Surrogate-model predictions for real and hypothetical materials (not calculations):

With ML-DFT-r2SCAN, we obtain for Co2NiOs (Cmcm) an unscreened plasma frequency of 3.75 eV.
With ML-DFT-r2SCAN, we obtain for a-SiO2/a-HfO2 (oxide layer: 75% Sn + 25% Zr) (remark: a learned potential made the glass; this method failed a lab check; the HfO2 is largely crystalline) a threshold voltage shift ΔV_th of -0.057 V.